ML-DFT (r2SCAN) gives LuNiTi$_4$ (P4/mcc, #124) a highest plasma frequency of 2.0 eV. ML-DFT (r2SCAN) gives C$_8$H$_9$N$_3$O$_2$ (P$\bar{1}$, #2) an electron polaron mass of 7 m_e. ML-r²SCAN+rVV10 gives orthorhombic HfGeTe$_4$ (010)/cubic La$_2$O$_3$ (110) an interface dipole of 1.2 eV. ML-DFT (r2SCAN) gives Ni$_2$MnSc$_2$ (Immm, #71) a transverse sound speed of 2.7 km/s. ML-r²SCAN+rVV10 gives a-Al$_{0.57}$Si$_{0.21}$B$_{0.12}$Mg$_{0.1}$O$_{1.376}$N$_{0.12}$ (remark: a learned potential made the glass) a mean coordination of the cations of 4.2. ML-r²SCAN and r²SCAN+rVV10 gives CrSe4 (C2/c) a reflectance below the gap of 0.26. ML-r²SCAN+rVV10 gives Cs$_2$Te$_3$Se$_4$ (C2/c, #15) a cohesive energy with spin-orbit coupling of 2.7 eV/atom. ML-r²SCAN+rVV10 gives ordered Sr$_{0.5}$Ca$_{2.5}$As$_2$ (C2/m, #12) a distance to the next valence band of 0.74 eV. ML-DFT (r2SCAN) gives Na6MgZn2Co4N2 (Pmn21) a largest atomic moment of 1.6 μB. ML-DFT (r2SCAN) predicts that Co$_4$Al$_{13}$MnZrY (Cmcm, #63) has a Young's modulus of 208 GPa. ML-r²SCAN+rVV10 predicts that MoNi$_3$GdAc$_3$F$_2$ (P2/m, #10) has a largest atomic moment of 7 μB. ML-DFT (r2SCAN) predicts that Pt$_4$Sn$_3$Ag$_2$Tb$_3$ (Fm$\bar{3}$m, #225) has a hydrostatic bulk modulus of 117 GPa. ML-DFT (r2SCAN) gives TaV$_5$Si$_4$ (P4/m, #83) a cohesive energy of 5.6 eV/atom. ML-hybrid DFT (HSE06) predicts that H in an interstitial position in Ta2Ir2BiSb (I-42d) (remark: further charges may be stable) has a transition level below conduction band (+1/0) of 0.0 eV. ML-DFT (r2SCAN) gives Gd2YIn3O9 (C2221) (at 300 K) a frequency below which heat is carried (50%) of 48 cm-1. ML-r²SCAN with HSE06 band edges gives Sb on Ge's site in CdGeAsP (I212121) (remark: further charges may be stable) a transition level below conduction band (0/-1) of 0.0 eV.